# Output of a DFT surrogate for real and hypothetical materials (not calculations)

Calculations on a β-AlGaO$_{3}$/β-Al$_{0.75}$In$_{0.5}$Ga$_{0.75}$O$_{3}$ heterostructure, coherently strained to (010)-oriented β-Al$_{0.25}$Ga$_{1.75}$O$_{3}$ with an ML model of a dielectric-dependent hybrid+SOC (remark: this method failed a lab check) yield a valence band lineup (β-AlGaO$_{3}$ measured from β-Al$_{0.75}$In$_{0.5}$Ga$_{0.75}$O$_{3}$) of -0.07 eV.

With ML-HSE06+SOC, we obtain for an In$_{0.125}$Al$_{0.875}$As$_{0.3125}$P$_{0.6875}$/Al$_{0.375}$Ga$_{0.625}$As$_{0.75}$Sb$_{0.25}$ heterostructure, coherently strained to (001)-oriented InAs (remark: this method failed a lab check) a conduction band lineup (Al$_{0.375}$Ga$_{0.625}$As$_{0.75}$Sb$_{0.25}$ measured from In$_{0.125}$Al$_{0.875}$As$_{0.3125}$P$_{0.6875}$) of 0.08 eV.